ML-r2SCAN meta-GGA gives rhombohedral Re3Ge12AsP4Pd20 (space group No. 166) a resistivity × MFP along the best axis of 18.9 ×10⁻¹⁶ Ω m².
ML-r2SCAN meta-GGA predicts that tetragonal Li4Rh2B (lithium rhodium boride) (space group No. 139) has a resistivity × MFP along the best axis of 12.0 ×10⁻¹⁶ Ω m².
ML-r2SCAN meta-GGA gives orthorhombic Co5B6Ir9Pt10 (space group No. 59) a resistivity × MFP along the best axis of 12.3 ×10⁻¹⁶ Ω m².
ML-r2SCAN meta-GGA predicts that tetragonal intermetallic Dy2Cu2Sn (space group No. 127) has a resistivity × MFP along the best axis of 10.1 ×10⁻¹⁶ Ω m².
ML-r2SCAN+rVV10 gives In4Se3S2 (space group C2/m) a resistivity × MFP along the best axis of 20.8 ×10⁻¹⁶ Ω m².
ML-r2SCAN meta-GGA predicts that rhombohedral TbCo12B6 (terbium cobalt boride) (space group No. 166) has a resistivity × MFP along the best axis of 16.5 ×10⁻¹⁶ Ω m².
ML-r2SCAN+rVV10 gives monoclinic HgGe2Bi2 (space group No. 11) a resistivity × MFP along the best axis of 18.3 ×10⁻¹⁶ Ω m².
ML-r2SCAN meta-GGA gives Sr6Mg4P9Ru5Rh12 (space group P1) a resistivity × MFP along the best axis of 20.2 ×10⁻¹⁶ Ω m².
ML-r2SCAN meta-GGA predicts that tetragonal intermetallic BaPtIn6 (space group No. 123) has a resistivity × MFP along the best axis of 16.8 ×10⁻¹⁶ Ω m².
ML-r2SCAN meta-GGA gives HfZr2Ti2N4 (space group Cmc21) a resistivity × MFP along the best axis of 14.4 ×10⁻¹⁶ Ω m².
ML-r2SCAN meta-GGA gives Ta2TiGaAs2C2 (space group R-3m) a resistivity × MFP along the best axis of 14.7 ×10⁻¹⁶ Ω m².
ML-r2SCAN meta-GGA gives orthorhombic intermetallic Sr2ScIn2 (space group No. 71) a resistivity × MFP along the best axis of 18.6 ×10⁻¹⁶ Ω m².